Surrogate-model predictions

Calculations on P on Al's site next to interstitial Cr in α-Al2O3 (space group R-3c) with ML-predicted HSE06 (remark: shallow levels aren't counted) yield a (3-/2-) thermodynamic transition level above the valence band edge of 7.34 eV.
With ML-predicted HSE06, we obtain for the (Ti_{Hf}–Be_{i}) defect complex in baddeleyite-type hafnium(IV) oxide (remark: shallow levels aren't counted) a (-/0) thermodynamic transition level above the valence band edge of 4.82 eV.